Estimates for ideal, clean interfaces

ML-predicted r2SCAN+rVV10 predicts that Im-3m W(100) deposited on P4₂/mnm V₈N(100) has a work of interfacial separation of 6.3 J m-2.

ML-predicted r2SCAN+rVV10 predicts that Ibam SiSe₂(010) deposited on P-3m1 Hf₂N₂S(0001) has a work of interfacial separation of 0.2 J m-2.

ML-predicted r2SCAN+rVV10 gives Rh(111) on NiGe(111) (MnP structure) (remark: this method has passed no lab check, and failed one on pairs that react) a work of separation (WoS) of 3.9 J m-2.

ML-predicted r2SCAN+rVV10 gives Pnma Fe3C(010) on R-3c Ni3C(01-12) a work of interfacial separation of 5.4 J m-2.

ML-predicted r2SCAN+rVV10 predicts that Cmcm TaB(111) on Immm Ti3B4(001) has a work of interfacial separation of 3.7 J m-2.

ML-predicted r2SCAN+rVV10 predicts that P-6m2 WC(10-11) deposited on P6₃/mmc Ti₂GaN(0001) has a work of interfacial separation of 5 J m-2.

ML-predicted r2SCAN+rVV10 gives Cmcm CrB(111) on Im-3m Na(100) a work of interfacial separation of 1.3 J m-2.

ML-predicted r2SCAN+rVV10 predicts that Fm-3m HfC(100) on Im-3m Mo(110) has a work of interfacial separation of 3.5 J m-2.

ML-predicted r2SCAN+rVV10 gives P2₁3 CoSi(111) deposited on I4₁/amd CaCrO₄(110) (remark: this method failed a lab check: work of separation) a work of interfacial separation of 1.5 J m-2.

ML-predicted r2SCAN+rVV10 gives Pm-3m YMg(100) deposited on P6₃/mmc Lu(10-10) a work of interfacial separation of 2.1 J m-2.

ML-predicted r2SCAN+rVV10 gives Fm-3m Pt(100) deposited on Fm-3m LiH(100) (remark: this method failed a lab check: work of separation) a work of interfacial separation of 3.2 J m-2.

ML-predicted r2SCAN+rVV10 gives AgMg(110) on top of TaC(110) (remark: this method has passed no lab check, and failed one on pairs that react) a work of separation (WoS) of 2.8 J m-2.